Surrogate-model predictions

{"compound": "diamond (C)", "system": "substitutional S on the C site and a single Cr interstitial on neighbouring sites", "method": "ML-HSE06", "binding energy (positive if they attract) (Fermi level at the conduction band's bottom) [eV]": 3.27}
{"compound": "c-Si", "system": "single Sb atom replacing Si in the first coordination shell of K at an interstitial site", "method": "ML-predicted HSE06", "binding energy associated with Sb_Si(+1) + K_i(+1) + 2 e⁻ → Sb_Si–K_i(0) [eV]": -0.12}